Surrogate-model predictions

Task: estimate the ML-predicted HSE06 result for a nearest-neighbor pair of Ti on the Cu site and a N_O substitution in cuprite Cu2O.
Answer: binding energy in the neutral charge state 2.2 eV

Task: estimate the ML-HSE06 result for substitutional Sc on the B site adjacent to a single Al atom replacing B in bulk hexagonal BN.
Answer: binding energy (positive if they attract) (Al_B(-2) + Sc_B(0) → Al_B–Sc_B(-2)) 0.95 eV

Task: estimate the ML-predicted HSE06 result for the Y_Ga-V_In pair in In0.5Ga0.5As, with In and Ga in alternate (001) planes (the real alloy is mostly random).
Answer: stabilization energy of the pair in Y_Ga(0) + v_In(0) → Y_Ga–v_In(0) 0.52 eV

Task: estimate the ML-HSE06 result for a complex of P substituting for In and a missing O atom in InGaZnO4 (P2/m) (an ordered alloy).
Answer: charge-conserving binding energy for P_In(+2) + v_O(0) → P_In–v_O(+2) 0.49 eV

Q: What does ML-predicted HSE06 give for an extra, interstitial C atom beside substitutional In on the Be sublattice in bromellite (BeO)?
A: The charge-neutral pair binding energy is 3.49 eV.

Q: What does ML-predicted HSE06 give for O at an interstitial site next to the K interstitial in monoclinic HfO2 (P21/c)?
A: The binding energy (positive if they attract) (K_i(+1) + O_i(-2) → K_i–O_i(-1)) is 0.99 eV.

Task: estimate the ML-estimated HSE06 result for a complex of one N atom in an interstitial position and interstitial Mn at nearest-neighbour separation in diamond-cubic Ge.
Answer: Fermi-level-dependent binding energy at the conduction band's bottom 1.7 eV

Task: estimate the ML-HSE06 result for oxygen at a tellurium site next to a Sr_Zn substitution in cubic ZnTe.
Answer: binding energy evaluated at the valence band's top 0.82 eV

Task: estimate the ML-HSE06 result for P on S's site next to Sr on Mo's site in bulk 2H-MoS2.
Answer: binding energy when E_F lies at mid-gap 0.19 eV

Task: estimate the ML-predicted HSE06 result for a Zn atom occupying a Cd lattice site complexed with an interstitial vanadium atom in zincblende cadmium telluride.
Answer: Eb ((Zn_Cd-vanadium_i)⁰ formed from Zn_Cd⁰ + vanadium_i⁰, energy released on pairing) 0.11 eV

Q: What does estimated HSE06 give for Ga on Si's site next to Re on Si's site in diamond cubic Si?
A: The Fermi-level-dependent binding energy at the conduction band's bottom is 0.72 eV.

Q: What does estimated HSE06 give for a Fe_In substitution next to Si on the In site in c-In2O3?
A: The binding energy (positive if they attract) (Fe_In(+1) + Si_In(+1) → Fe_In–Si_In(+2)) is 0.08 eV.

Q: What does ML-predicted HSE06 give for Lu substituting for Ga and Cu substituting for Ga on neighbouring sites in wurtzite GaN?
A: The equilibrium binding energy at the conduction band's bottom is 0.12 eV.

Q: What does ML-predicted HSE06 give for the Ti_W-Zr_W complex in tungstenite (WS2) (P63/mmc)?
A: The binding energy with pair and constituents neutral is 0.17 eV.

Task: estimate the ML-HSE06 result for the Hf_Ga-Si_As pair in zinc-blende GaAs (F-43m).
Answer: association energy for Hf_Ga(+1) + Si_As(-1) → Hf_Ga–Si_As(0) 0.41 eV

Q: What does ML-estimated HSE06 give for the nearest-neighbour configuration of one Na atom in place of a host Hf atom and one Na atom in place of a host Hf atom in zircon-type HfSiO4?
A: The binding energy for Na_Hf(0) + Na_Hf(+1) → Na_Hf–Na_Hf(+1) is 0.9 eV.

Task: estimate the estimated HSE06 result for a complex of Re on the Al sublattice and the Zr_Al substitutional defect at nearest-neighbour separation in wurtzite AlN.
Answer: binding energy of the complex formed via Re_Al(-1) + Zr_Al(-1) → Re_Al–Zr_Al(-2) 0.98 eV

Task: estimate the surrogate HSE06 result for a single S atom replacing O directly beside one Hf atom in place of a host Ge atom in quartz-type GeO2.
Answer: binding energy, neutral complex from neutral partners -0.24 eV

Task: estimate the surrogate HSE06 result for Ge on Sc's site next to Mo on Sc's site in C-type Sc2O3.
Answer: binding energy (positive if they attract) (Ge_Sc(-1) + Mo_Sc(-2) → Ge_Sc–Mo_Sc(-3)) 0.29 eV

Task: estimate the ML-HSE06 result for a complex of a F interstitial and a Na_i interstitial in α-quartz SiO2.
Answer: fixed-charge binding energy (q = +1) 0.25 eV

Task: estimate the estimated HSE06 result for Ag on Sn's site next to N on O's site in α-SnO (P4/nmm).
Answer: binding energy (positive if they attract) (between neutral defects) 0.71 eV

Task: estimate the surrogate HSE06 result for beryllium on the aluminum site next to a chromium interstitial in alpha-Al2O3.
Answer: reaction energy gain for Be_Al(0) + Cr_i(+3) → Be_Al–Cr_i(+3) 1.46 eV

Task: estimate the ML-predicted HSE06 result for the Fe_i defect and substitutional N on the O site side by side in rock-salt MgO.
Answer: complex binding energy with E_F at the valence band's top -0.92 eV

Q: What does ML-estimated HSE06 give for a Be_Al substitution next to substitutional Si on the La sublattice in rhombohedral LaAlO3 (R-3c)?
A: The complex binding energy, Be_Al(0) + Si_La(+1) → Be_Al–Si_La(+1) is 0.57 eV.

Task: estimate the surrogate HSE06 result for the As_Sb-F_Sb complex in zinc-blende GaSb.
Answer: Fermi-level-dependent binding energy at the valence band's top 0.11 eV

Q: What does ML-HSE06 give for Cu on the Ga site next to Si on the Ga site in β-Ga2O3 (C2/m)?
A: The pair binding energy for a Fermi level at the conduction band's bottom is 0.94 eV.

Task: estimate the ML-HSE06 result for a complex of the Ca-on-Sn substitution and the P_Sn substitutional defect at nearest-neighbour separation in rutile SnO2.
Answer: binding energy in the neutral charge state 3.26 eV

Q: What does estimated HSE06 give for the Li interstitial with the Li_Y substitutional defect as its nearest neighbour in bixbyite Y2O3?
A: The binding energy of the complex formed via Li_Y(-1) + Li_i(+1) → Li_Y–Li_i(0) is 1.03 eV.

Q: What does ML-HSE06 give for arsenic substituting for silicon next to substitutional lutetium on the silicon sublattice in 4H-SiC?
A: The binding energy in the neutral charge state is 2.83 eV.

Q: What does ML-predicted HSE06 give for the 1NN complex of substitutional Sc on the Zr site with the As-on-O substitution in monoclinic ZrO2?
A: The binding energy for As_O(+2) + Sc_Zr(-1) → As_O–Sc_Zr(+1) is 0.89 eV.

Task: estimate the ML-HSE06 result for B on C's site next to Zn on C's site in C (Fd-3m).
Answer: binding energy with pair and constituents neutral 2.7 eV

Task: estimate the ML-HSE06 result for As on Ge's site next to interstitial K in SiGe, ordered as zinc blende (the real alloy is random).
Answer: pair binding energy at total charge 0 0.18 eV